Estimated by a model fitted to DFT

| compound | functional | remark | W_sep [J m⁻²] |
|---|---|---|---|
| Ti₂N(110)/LaZn(100) junction | ML-estimated r²SCAN+rVV10 | - | 2.9 |
| TaC(100)/Rb₂PtS₂(011) junction | ML-estimated r²SCAN+rVV10 | this method failed a lab check: work of separation | 0.5 |
| P42/mnm MgSb2O6(101) on C2/m AlWO4(20-1) | ML-estimated r²SCAN+rVV10 | - | 0.6 |
| P-3m1 Co2AlSi2(11-20) on P213 RuGe(100) | ML-estimated r²SCAN+rVV10 | this method failed a lab check: work of separation | 3 |
| LaSn₃(100)/Y₂BiO₂(001) junction | ML-estimated r²SCAN+rVV10 | - | 2.2 |
| YP(100)/BaPd(010) junction | ML-estimated r²SCAN+rVV10 | - | 0.8 |
| MoSi₂(110)–Sc(0001) interface | ML-estimated r²SCAN+rVV10 | this method has passed no lab check, and failed one on pairs that react | 3.5 |
| cubic ZnS(111)A/BaF₂(111) junction | ML-estimated r²SCAN+rVV10 | - | 0.5 |
| CaS(100)/RuTe₂(100) junction | ML-estimated r²SCAN+rVV10 | - | 0.3 |
| NiMnSb(111)/bcc W(110) junction | ML-estimated r²SCAN+rVV10 | - | 4 |
| Pnma Ru2Si(010) on Fd-3m YPt2(100) | ML-estimated r²SCAN+rVV10 | - | 3.4 |
| MnAs(101̄0)/Ir(111) junction | ML-estimated r²SCAN+rVV10 | - | 3 |
| Au(111)/Zr₂Ni(211) junction | ML-estimated r²SCAN+rVV10 | - | 4 |
| Pm-3n W(111) on P-3m1 HfTe2(0001) | ML-estimated r²SCAN+rVV10 | - | 2.1 |
| Fd-3m ScNi2(111) on Fd-3m Ge(111) | ML-estimated r²SCAN+rVV10 | this method failed a lab check: work of separation | 2.8 |
| LaGaO₃(010)–Ni(111) interface | ML-estimated r²SCAN+rVV10 | this method failed a lab check: a work of adhesion's change between two substrates | 2.2 |
| WSi-terminated W₅Si₃(110)–Y(0001) interface | ML-estimated r²SCAN+rVV10 | this method has passed no lab check, and failed one on pairs that react | 3.6 |
| PrB₆(111)/HoTl(111) junction | ML-estimated r²SCAN+rVV10 | - | 1.8 |
| Pd(100)/Cr(111) junction | ML-estimated r²SCAN+rVV10 | - | 4.6 |
| PdSi(101)/Mo(110) junction | ML-estimated r²SCAN+rVV10 | - | 3.8 |
| C2/m Ni3Sn4(001) on P63/mmc Pt2B(10-10) | ML-estimated r²SCAN+rVV10 | - | 2.5 |
| Sc₂Si₂O₇(110)–Ce(111) interface | ML-estimated r²SCAN+rVV10 | this method failed a lab check: a work of adhesion's change between two substrates | 1.3 |
| CaGeN₂(001)/Pb₂O₃(101̄) junction | ML-estimated r²SCAN+rVV10 | - | 1.6 |
| MnIr(101)/Ti₃AlC₂(0001) junction | ML-estimated r²SCAN+rVV10 | - | 4.7 |